# ML estimates for materials that may not exist (not simulated directly)

We ran ML-r2SCAN meta-GGA on triclinic SrGa (P-1) and found that its bulk modulus B is 31.2 GPa.
When a Fe interstitial defect (Feᵢ) in tetragonal PtS (P4₂/m) is calculated with ML-r²SCAN with HSE06 band edges (remark: further charges may be stable), the ε(1+/0) − Ev is 1.16 eV.
We ran ML-HSE06 hybrid DFT on hexagonal BaMnO₃(0001) (P6₃/mmc) (from the bulk band edges) and found that its IP is 5.57 eV.
We ran ML-r²SCAN+rVV10 on rhombohedral PtPbI₆ (R-3) and found that its predicted energy band gap is 0.94 eV.
We ran ML-DD-r²SCANH with spin-orbit coupling on tetragonal Ag₂LiNbTe₄ (P-42m) and found that its predicted energy band gap is 1.81 eV.
We ran ML-r²SCAN+rVV10 with HSE06 band edges on the tetragonal AlInAs₂(112) [zincblende (110)]/rhombohedral RbTbS₂(10-14) heterojunction, fit 2 (remark: 4f levels left out) and found that its Ev(AlInAs₂) - Ev(RbTbS₂) is 1.24 eV.
When hafnium magnesium oxide glass (Hf₀.₇₁Mg₀.₂₉O₁.₇₁) is calculated with ML-r²SCAN+rVV10 (remark: a learned potential made the glass), the mass per unit volume is 8.21 g/cm3.
We ran ML-HSE06 with spin–orbit coupling on the AlAs₁₋ₓPₓ (x = 0.5)/In₀.₃₁₂₅Al₀.₅Ga₀.₁₈₇₅As₀.₂₅P₀.₇₅ interface, coherently strained to (110)-oriented Ge (remark: this method failed a lab check) and found that its Ev(AlAs₀.₅P₀.₅) - Ev(In₀.₃₁₂₅Al₀.₅Ga₀.₁₈₇₅As₀.₂₅P₀.₇₅) is -0.14 eV.
We ran ML-r2SCAN meta-GGA on hexagonal MgV₂CN₂(0001) (P6₃/mmc) and found that its workfunction is 3.21 eV.
We ran ML-HSE06 hybrid DFT on the (1-10) surface of Ca3WSe6 (P-1) (from the bulk band edges) and found that its IP is 5.58 eV.
We ran ML-r2SCAN meta-GGA on hexagonal PrNiAu (P-62m) (remark: 4f levels left out) and found that its predicted energy band gap is 0.00 eV.
When tetragonal FeNi₄Cu₃(107) (I4/mmm) is calculated with ML-r2SCAN meta-GGA, the specific surface energy is 2.08 J/m².
We ran ML-r²SCAN+rVV10 with HSE06 band edges on Ir(001)/LaAlO₃(10−14) and found that its φBn is 2.16 eV.
We ran an ML model of the study of a defect (r²SCAN, against HSE06's band edges, with one trapped carrier's self-interaction removed) on a Ga dopant on a Mg site (GaMg) in ringwoodite (Mg₂SiO₄) (remark: further charges may be stable) and found that its ΔHf of the defect at EF = E_VBM + Eg/2 in its most favorable growth limit is 0.47 eV.
When cubic Li₇AsO₂(110) (Fd-3m) is calculated with ML-r2SCAN meta-GGA, the specific surface energy is 0.71 J/m².
When cubic Mo₃Re₄Nb (Im-3m) is calculated with ML-GGA-PBEsol, the formation energy is 0.01 eV atom⁻¹.
We ran ML-r²SCAN+rVV10 on amorphous Na81Si14In5 oxide (remark: a learned potential made the glass) and found that its Young modulus is 44.8 GPa.
When monoclinic Sc₂MgSn₃ (C2/c) is calculated with ML-r2SCAN meta-GGA, the formation energy is -0.46 eV atom⁻¹.
We ran ML-r²SCAN+rVV10 on rhombohedral LaSmAsS (R3m) (remark: 4f levels left out) and found that its predicted energy band gap is 0.00 eV.
When tetragonal Co₆InGe(103) (P4/mmm) is calculated with ML-r2SCAN meta-GGA, the specific surface energy is 1.63 J/m².
When the ScB₂–Ga₂AsP(001) interface is calculated with ML-r²SCAN with HSE06 band edges (remark: this method failed a lab check), the φBn is 0.79 eV.
When niobium zirconium oxide glass (Nb₀.₅₅Zr₀.₄₅O₂.₂₇₅) is calculated with ML-r²SCAN with HSE06's shift (remark: a learned potential made the glass; this method failed a lab check), the predicted Tauc bandgap Eg is 4.29 eV.
When orthorhombic PtNi (Cmcm) is calculated with ML-r²SCAN, quasi-harmonic to first order, the αV/3 at 300 K (r2SCAN) is 11.3 ppm/°C.
When Sn(100)/YF₃(010) is calculated with ML-r²SCAN+rVV10 with HSE06 band edges, the φBn is 3.74 eV.